formula, space group, functional, result
bismuth copper oxide BiCu3O4, "I-42m, tetragonal", ML-r2SCAN meta-GGA, highest phonon frequency 550 cm-1
ordered SrSe0.5S0.5, "R-3m, rhombohedral", ML-r²SCAN+rVV10 and r²SCAN, hole polaron binding 70 meV
intermetallic SrCa4Au2, "P2_1/m, monoclinic", ML-r2SCAN meta-GGA, interband ε2 (0.5 eV) 73
Sb6O, "R-3c, rhombohedral", ML-r2SCAN meta-GGA, highest plasma frequency 1.61 eV